Learned estimates of DFT results for materials that may not exist (not simulated directly).

crystal & space group & case & theory & remark & result \\
\hline
Y$_{2}$TaIr$_{4}$Ge$_{3}$ & P$\bar{4}$m2 & - & ML-DFT (r2SCAN) & - & plasma frequency 2.61 eV \\
β-AlScO$_{3}$/β-Al$_{0.75}$Ga$_{1.25}$O$_{3}$ on β-Al$_{0.5}$Ga$_{1.5}$O$_{3}$(010) & - & - & an ML model of a dielectric-dependent hybrid with spin–orbit coupling & this method failed a lab check & conduction-band edge of β-Al$_{0.75}$Ga$_{1.25}$O$_{3}$ above that of β-AlScO$_{3}$ -1.06 eV \\
Li$_{5}$NBr$_{2}$ & Immm & - & ML-DFT (r2SCAN) & without LO-TO splitting & ω$_{max}$(Γ) 686 1/cm \\
RbInW$_{2}$O$_{8}$ & P2/c & In-site Si, at the defect's most favorable μ limit & ML-r2SCAN with HSE06 band edges & further charges may be stable & energy of defect formation with the Fermi level at the gap centre 0.75 eV \\
amorphous Al61Ta30La9 oxide & - & - & ML-r2SCAN with HSE06's shift & a learned potential made the glass; this method failed a lab check & estimated Tauc gap 5.10 eV \\
Sr$_{2}$DyNbO$_{6}$ & P2$_{1}$/c & O-site N & ML-hybrid DFT (HSE06) & further charges may be stable; 4f levels left out & E(+/0) - E$_{VBM}$ 2.00 eV \\
magnesium aluminate (110)/strontium pyroniobate (010) heterojunction & - & - & ML-r2SCAN+rVV10 with HSE06 band edges & - & valence-band edge of MgAl$_{2}$O$_{4}$ above that of Sr$_{2}$Nb$_{2}$O$_{7}$ 0.62 eV \\
film of a-Y$_{0.8}$Ga$_{0.2}$O$_{1.5}$ on 1L tungsten disulfide & - & - & ML-r2SCAN with hybrid band edges & a learned potential made the glass; this method failed a lab check & electron barrier height 2.75 eV \\
film of YPt$_{3}$(111) on tribarium silicate (110) & - & - & ML-r2SCAN+rVV10 with HSE06 band edges & this method failed a lab check & φ$_{Bn}$ 2.32 eV \\
Fm-3m BaSe(100) on I41/amd ScVO4(101) & - & - & ML-r2SCAN+rVV10 & this method failed a lab check & ideal work of separation (W$_{sep}$) 0.64 J/m² \\
TaTe2Au3Se2 & Immm & (011) surface & ML-r2SCAN+rVV10 & - & surface energy 0.38 J/m² \\
Na2HgF4 & Fd-3m & - & ML-DFT (r2SCAN) & - & conduction-band effective mass 0.60 m₀ \\
largely disordered HfPt/a-SiO$_{2}$ gate stack & - & - & ML-DFT (r2SCAN) & a learned potential made the glass & unrelaxed interfacial separation energy per unit area 2.89 J/m² \\
1L antimonene/tantalum carbide (100) & - & - & ML-r2SCAN+rVV10 & - & unrelaxed separation energy per unit area 0.86 J/m² \\
RaCu2ThS4 & C2/m & (111) surface, from the bulk band edges & ML-hybrid DFT (HSE06) & - & ionisation energy 5.10 eV \\
K$_{4}$Na$_{2}$P$_{3}$O$_{18}$ & P4$_{2}$/mnm & for T = 300 K & ML-r2SCAN+U & - & κ$_{L}$ (isotopically pure) 0.76 W/(m K) \\
Nb$_{2}$Cr$_{3}$ & I4/mmm & - & ML-DFT (r2SCAN) & - & K$_{0}$ 156 GPa \\
Ta$_{2}$Mo$_{2}$O$_{11}$ & R$\bar{3}$m & - & ML-r2SCAN+D4 & without LO-TO splitting & ω$_{max}$(Γ) 1053 1/cm \\
Cmcm ZrSi2(010) on P212121 GeF2(100) & - & - & ML-r2SCAN+rVV10 & this method failed a lab check & ideal work of separation (W$_{sep}$) 1.66 J/m² \\
Rb$_{2}$HgO$_{2}$(001)/AlGaN$_{2}$(110) [wurtzite (10-10)] & - & - & ML-r2SCAN+rVV10 & this method failed a lab check & ideal work of separation (W$_{sep}$) 0.76 J/m² \\
Ca$_{3}$Tc/a-HfSiO$_{4}$ gate stack & - & - & ML-DFT (r2SCAN) & a learned potential made the glass; this method failed a lab check & Φ$_{m}$,eff 3.66 eV \\
Ba & P6$_{3}$/mmc & dilute limit of Mo doping & ML-DFT (r2SCAN) & - & heat of solution ΔH$_{sol}$ from the pure element 1.94 eV \\
In0.5Ga0.5As0.5Sb0.5/AlAs0.3125Sb0.6875 on In0.8125Ga0.1875P(001) & - & - & ML-HSE06 with spin–orbit coupling & this method failed a lab check & conduction-band edge of AlAs$_{0.3125}$Sb$_{0.6875}$ above that of In$_{0.5}$Ga$_{0.5}$As$_{0.5}$Sb$_{0.5}$ 0.38 eV \\
zinc metavanadate (001)/lanthanum yttrium oxide (110) & - & - & ML-r2SCAN+rVV10 & this method failed a lab check & ideal work of separation (W$_{sep}$) 1.44 J/m² \\